Estimates, from a fitted model

ML-estimated characteristic Debye temperature [K]:
PdOs2 = 412
CrNiSb = 326
Pt3Ag5Rb3Se4S3 = 149
Na0.39Li0.61VO3 = 403
Ga2Tl2Ti2O = 226
Ag3Ba5 = 123
AuBi2Ca7BaN3 = 264
ZrC0.912N0.048 = 702
CrSeBr (Pmmn) = 210
Hf0.09Mg0.91 = 348
ZrP0.17S1.83 (P4/nmm) = 308
Ta4SiNi = 342
Cr3CN = 691
SrAl0.92Ga0.08Ge = 259
Rh4YC4 = 417
FeMn2Ba2As2O2 = 260
Cr0.289Ni0.561V2Se4 = 273
LaRuPC = 335
LaAl0.19Ni4.81 = 370
V0.8Ta0.2 = 308
WCoSe1.85Te0.15O7 = 316
CePt2 = 223
AuGa2La = 253
W3Fe2KO12 (P-1) = 306
CuRh2Se3.56Te0.44 = 194
Pt3Co4Ca = 300
Sr2CuTe0.84W0.16O6 = 394
PbNiPr = 208
In2Yb = 209
In7Co2Tb3 = 253
AlGeRu2 = 460
CaAs2 = 288